1L-MoSe2 contacted by Y(0001) was studied in ML-r2SCAN+rVV10 with HSE06 band edges (remark: this method failed a lab check), where its Schottky barrier Φn equals 0.71 eV.
1L-WSSe (S side down) contacted by Tl(0001) was studied in ML-r2SCAN+rVV10 with HSE06 band edges (remark: this method failed a lab check), where its Schottky barrier Φn equals 0.21 eV.